Properties predicted by machine learning for real and hypothetical materials (not first-principles results)

Formula  Space group  Case  Theory  Remark  Result
BaGaSi  P6_3/mmc, no. 194  (Ga_Ba + Ba_Ga) defect complex, charge: 0  ML-DFT-r2SCAN  -  defect formation energy E_form of a closely spaced antisite pair 3.85 eV
In0.4375Ga0.5625As0.875P0.125/In0.9375Al0.0625P, coherently strained to (001)-oriented AlAs0.5625P0.4375  -  -  ML-HSE06 with spin–orbit coupling  this method failed a lab check  conduction band offset E_c(second layer) − E_c(first layer) 0.17 eV
TmSi3P17Pt6  Pnma, no. 62  -  ML-DFT-r2SCAN  -  enthalpy of formation -0.67 eV atom⁻¹
ZnAu2PbY4  I-42d, no. 122  -  ML-DFT-HSE06  -  estimated E_gap 0.00 eV